Estimates, from a fitted model

# ML-estimated bulk modulus [GPa]; ML-estimated thermal expansion coefficient [ppm/K]
GaOZr₂: 154, 10
EuNi3S4 (space group Pm-3): 92, 13
Mn₂Tl₁.₉₁Fe₀.₀₉O₇ (manganese thallium iron oxide): 199, 9
FeHO₇SW: 47.8, 11
MgSnAs₂ (magnesium tin arsenide): 54, 4.8
AlNi₃C (aluminum nickel carbide) (space group Pm3̄m): 181, 10
SrReH₉ (strontium rhenium hydride): 26.5, 25
SrYbGe4N7: 148, 5.9